| formula | method | remark | bond length (mean) [angstrom] |
|---|---|---|---|
| melt-quenched amorphous tantalum titanium germanium niobium oxide (Ta$_{0.41}$Ti$_{0.31}$Ge$_{0.18}$Nb$_{0.1}$O$_{2.255}$) | ML-r²SCAN+rVV10 | a learned potential made the glass | 1.914 |